Neural-network predictions for real and hypothetical materials (not first-principles results):

When Y4MgAg3 [Pmmm] is calculated with ML-r2SCAN (remark: probably metallic, and in good metals electrons carry most of the heat), the theoretical minimum κ<sub>L</sub> is 0.549 W/mK.
When V3GaC2 [P63/mmc] is calculated with ML-r2SCAN (remark: probably metallic, and in good metals electrons carry most of the heat), the theoretical minimum κ<sub>L</sub> is 2.03 W/mK.
We ran ML-r2SCAN on SrCrIrSn2 [I-4m2] (remark: probably metallic, and in good metals electrons carry most of the heat) and found that its theoretical minimum κ<sub>L</sub> is 0.549 W/mK.
We ran ML-r2SCAN on tetragonal Pd5 Rh4 Zn1 [No. 123] (remark: probably metallic, and in good metals electrons carry most of the heat) and found that its theoretical minimum κ<sub>L</sub> is 0.98 W/mK.
We ran ML-r2SCAN+U on orthorhombic Co<sub>2</sub>(AsO<sub>4</sub>)(OH) (cobalt(II) arsenate hydroxide) [No. 58] and found that its theoretical minimum κ<sub>L</sub> is 1.26 W/mK.
We ran ML-r2SCAN on monoclinic Fe4 Y5 [No. 12] (remark: probably metallic, and in good metals electrons carry most of the heat) and found that its theoretical minimum κ<sub>L</sub> is 0.554 W/mK.
When orthorhombic Cu1 Ir1 Mg1 Zn1 [No. 47] is calculated with ML-r2SCAN (remark: probably metallic, and in good metals electrons carry most of the heat), the theoretical minimum κ<sub>L</sub> is 0.95 W/mK.
We ran ML-r2SCAN on orthorhombic Al3 Bi3 La1 [No. 59] (remark: probably metallic, and in good metals electrons carry most of the heat) and found that its theoretical minimum κ<sub>L</sub> is 0.400 W/mK.
When LaAg4Al8 [I4/mmm] is calculated with ML-r2SCAN (remark: probably metallic, and in good metals electrons carry most of the heat), the theoretical minimum κ<sub>L</sub> is 0.92 W/mK.
We ran ML-r2SCAN+rVV10 on AuTa2S6 [C2/m] (remark: probably metallic, and in good metals electrons carry most of the heat) and found that its theoretical minimum κ<sub>L</sub> is 0.545 W/mK.
When monoclinic In2 Lu4 O9 [No. 14] is calculated with ML-r2SCAN, the theoretical minimum κ<sub>L</sub> is 1.07 W/mK.
When cubic Mn22 Mo1 [No. 227] is calculated with ML-r2SCAN (remark: probably metallic, and in good metals electrons carry most of the heat), the theoretical minimum κ<sub>L</sub> is 1.07 W/mK.
When CuZr4Te4Se4 [F-43m] is calculated with ML-r2SCAN (remark: probably metallic, and in good metals electrons carry most of the heat), the theoretical minimum κ<sub>L</sub> is 0.473 W/mK.
We ran ML-r2SCAN on orthorhombic B1 C1 Ca3 Cl2 N1 [No. 62] and found that its theoretical minimum κ<sub>L</sub> is 1.00 W/mK.
We ran ML-r2SCAN on ScMgAl2 [P4/mmm] (remark: probably metallic, and in good metals electrons carry most of the heat) and found that its theoretical minimum κ<sub>L</sub> is 1.38 W/mK.
When tetragonal Ag3 Au8 Mn3 Zn4 [No. 127] is calculated with ML-r2SCAN (remark: probably metallic, and in good metals electrons carry most of the heat), the theoretical minimum κ<sub>L</sub> is 0.559 W/mK.
We ran ML-r2SCAN on tetragonal Ni6 Sb1 V1 [No. 123] (remark: probably metallic, and in good metals electrons carry most of the heat) and found that its theoretical minimum κ<sub>L</sub> is 1.28 W/mK.
We ran ML-r2SCAN on monoclinic Bi11 Mo1 Sc1 [No. 12] (remark: probably metallic, and in good metals electrons carry most of the heat) and found that its theoretical minimum κ<sub>L</sub> is 0.260 W/mK.
When Sr2Rh6Sn3 [Cm] is calculated with ML-r2SCAN (remark: probably metallic, and in good metals electrons carry most of the heat), the theoretical minimum κ<sub>L</sub> is 0.662 W/mK.
We ran ML-r2SCAN on tetragonal B1 Co2 Ga1 La1 [No. 123] (remark: probably metallic, and in good metals electrons carry most of the heat) and found that its theoretical minimum κ<sub>L</sub> is 0.98 W/mK.
When tetragonal Cu3 Ir1 Mg4 [No. 123] is calculated with ML-r2SCAN (remark: probably metallic, and in good metals electrons carry most of the heat), the theoretical minimum κ<sub>L</sub> is 0.90 W/mK.
When monoclinic Al3 Ga5 [No. 12] is calculated with ML-r2SCAN (remark: probably metallic, and in good metals electrons carry most of the heat), the theoretical minimum κ<sub>L</sub> is 0.564 W/mK.
We ran ML-r2SCAN on ScTaNbInRh2 [Pm] (remark: probably metallic, and in good metals electrons carry most of the heat) and found that its theoretical minimum κ<sub>L</sub> is 0.823 W/mK.
We ran ML-r2SCAN on orthorhombic Au3 Ga3 La2 Ni2 Pd1 Zr3 [No. 63] (remark: probably metallic, and in good metals electrons carry most of the heat) and found that its theoretical minimum κ<sub>L</sub> is 0.651 W/mK.
When tetragonal Si2 Ti1 V1 Y1 [No. 119] is calculated with ML-r2SCAN (remark: probably metallic, and in good metals electrons carry most of the heat), the theoretical minimum κ<sub>L</sub> is 1.17 W/mK.
We ran ML-r2SCAN on Y3Cu9PS14 [I-43m] (remark: probably metallic, and in good metals electrons carry most of the heat) and found that its theoretical minimum κ<sub>L</sub> is 0.805 W/mK.
We ran ML-r2SCAN+rVV10 on triclinic Ca8 Si1 Sn7 Zn4 [No. 2] (remark: probably metallic, and in good metals electrons carry most of the heat) and found that its theoretical minimum κ<sub>L</sub> is 0.587 W/mK.
We ran ML-r2SCAN on Nb4SbC2P [P-6m2] (remark: probably metallic, and in good metals electrons carry most of the heat) and found that its theoretical minimum κ<sub>L</sub> is 1.32 W/mK.
We ran ML-r2SCAN on tetragonal Al11 Pd1 Ti3 U1 [No. 123] (remark: probably metallic, and in good metals electrons carry most of the heat) and found that its theoretical minimum κ<sub>L</sub> is 1.25 W/mK.
We ran ML-r2SCAN+rVV10 on trigonal C1 Cu1 Nb2 S2 [No. 156] (remark: probably metallic, and in good metals electrons carry most of the heat) and found that its theoretical minimum κ<sub>L</sub> is 1.27 W/mK.
We ran ML-r2SCAN on tetragonal Au3 La6 N2 [No. 139] (remark: probably metallic, and in good metals electrons carry most of the heat) and found that its theoretical minimum κ<sub>L</sub> is 0.405 W/mK.
We ran ML-r2SCAN on CaPtIn2 [Cmcm] (remark: probably metallic, and in good metals electrons carry most of the heat) and found that its theoretical minimum κ<sub>L</sub> is 0.527 W/mK.